ML estimates for possibly hypothetical materials (not first-principles results)

* CeMnNi₂BiSb (C2/m): ML-r2SCAN meta-GGA largest gap in the phonon spectrum 6 cm^-1
* MgZn9GaPd6Au3 (P-3m1): ML-r2SCAN meta-GGA mass density 10.8 g/cm^3